crystal, space group, functional, hole effective mass m_h* [mₑ]
K2TlSb3MoW2O18, "Ima2, no. 46", ML-r2SCAN meta-GGA, 4.7